SiO₂/HfO₂ (amorphous, oxide dipole layer with B/Nb = 50/50) | ML-r²SCAN (remark: a learned potential made the glass; this method failed a lab check; the HfO2 is largely crystalline) | Vth change: -0.192 V
SiO₂/HfO₂ (amorphous, oxide dipole layer with Pm/Pr = 75/25) | ML-r²SCAN (remark: a learned potential made the glass; this method failed a lab check; the HfO2 is largely crystalline) | Vth change: -0.570 V
amorphous SiO2/HfO2 with an oxide layer of 75% Ta and 25% Ca | ML-r²SCAN (remark: a learned potential made the glass; this method failed a lab check; the HfO2 is largely crystalline) | Vth change: -0.316 V
SiO₂/HfO₂ (amorphous, oxide dipole layer with Ga/Ho = 75/25) | ML-r²SCAN (remark: a learned potential made the glass; this method failed a lab check; the HfO2 is largely crystalline) | Vth change: -0.020 V
amorphous SiO2/HfO2 with an oxide layer of 50% Gd and 50% Mg | ML-r²SCAN (remark: a learned potential made the glass; this method failed a lab check; the HfO2 is largely crystalline) | Vth change: -0.408 V
amorphous SiO2/HfO2 with an oxide layer of 75% Po and 25% Nb | ML-r²SCAN (remark: a learned potential made the glass; this method failed a lab check; the HfO2 is largely crystalline) | Vth change: -0.855 V
amorphous SiO2/HfO2 with an oxide layer of 50% Be and 50% Ti | ML-r²SCAN (remark: a learned potential made the glass; this method failed a lab check; the HfO2 is largely crystalline) | Vth change: 0.030 V
amorphous SiO2/HfO2 with an oxide layer of Ac | ML-r²SCAN (remark: a learned potential made the glass; this method failed a lab check; the HfO2 is largely crystalline) | Vth change: -0.599 V
SiO₂/HfO₂ (amorphous, oxide dipole layer with In/Th = 50/50) | ML-r²SCAN (remark: a learned potential made the glass; this method failed a lab check; the HfO2 is largely crystalline) | Vth change: -0.214 V
amorphous SiO2/HfO2 with an oxide layer of 75% Cs and 25% Ta | ML-r²SCAN (remark: a learned potential made the glass; this method failed a lab check; the HfO2 is largely crystalline) | Vth change: -1.679 V
amorphous SiO2/HfO2 with an oxide layer of 75% Ti and 25% Y | ML-r²SCAN (remark: a learned potential made the glass; this method failed a lab check; the HfO2 is largely crystalline) | Vth change: -0.119 V
amorphous SiO2/HfO2 with an oxide layer of 75% Gd and 25% Pm | ML-r²SCAN (remark: a learned potential made the glass; this method failed a lab check; the HfO2 is largely crystalline) | Vth change: -0.477 V
amorphous SiO₂/HfO₂ interface modified by a layer of germanium oxide | ML-r²SCAN (remark: a learned potential made the glass; this method failed a lab check; the HfO2 is largely crystalline) | Vth change: -0.060 V
SiO₂/HfO₂ (amorphous, oxide dipole layer with In/Be = 75/25) | ML-r²SCAN (remark: a learned potential made the glass; this method failed a lab check; the HfO2 is largely crystalline) | Vth change: -0.110 V
SiO₂/HfO₂ (amorphous, oxide dipole layer with Dy/Pa = 50/50) | ML-r²SCAN (remark: a learned potential made the glass; this method failed a lab check; the HfO2 is largely crystalline) | Vth change: -0.183 V
amorphous SiO2/HfO2 with an oxide layer of 75% Pa and 25% Ta | ML-r²SCAN (remark: a learned potential made the glass; this method failed a lab check; the HfO2 is largely crystalline) | Vth change: -0.207 V
amorphous SiO₂/HfO₂ stack with a layer of bismuth oxide at a cation areal density of 10.9×10¹⁴ cm⁻² | ML-r²SCAN (remark: a learned potential made the glass; this method failed a lab check; the HfO2 is largely crystalline) | Vth change: -0.719 V
SiO₂/HfO₂ (amorphous, oxide dipole layer with Ba/Zr = 50/50) | ML-r²SCAN (remark: a learned potential made the glass; this method failed a lab check; the HfO2 is largely crystalline) | Vth change: -0.860 V
amorphous SiO2/HfO2 with an oxide layer of 50% Dy and 50% Zr, at 10.9×10¹⁴ cations/cm² | ML-r²SCAN (remark: a learned potential made the glass; this method failed a lab check; the HfO2 is largely crystalline) | Vth change: -0.233 V
SiO₂/HfO₂ (amorphous, oxide dipole layer with C/Dy = 75/25) | ML-r²SCAN (remark: a learned potential made the glass; this method failed a lab check; the HfO2 is largely crystalline) | Vth change: -0.499 V
amorphous SiO2/HfO2 with an oxide layer of 75% Ba and 25% Po | ML-r²SCAN (remark: a learned potential made the glass; this method failed a lab check; the HfO2 is largely crystalline) | Vth change: -1.342 V
SiO₂/HfO₂ (amorphous, oxide dipole layer with Sn/In = 75/25) | ML-r²SCAN (remark: a learned potential made the glass; this method failed a lab check; the HfO2 is largely crystalline) | Vth change: -0.043 V
SiO₂/HfO₂ (amorphous, oxide dipole layer with Ag/Pb = 75/25) | ML-r²SCAN (remark: a learned potential made the glass; this method failed a lab check; the HfO2 is largely crystalline) | Vth change: -0.928 V
amorphous SiO₂/HfO₂ stack with an oxide layer whose cations are 50% dysprosium and 50% indium at a combined areal density of 3.6×10¹⁴ cm⁻² | ML-r²SCAN (remark: a learned potential made the glass; this method failed a lab check; the HfO2 is largely crystalline) | Vth change: -0.249 V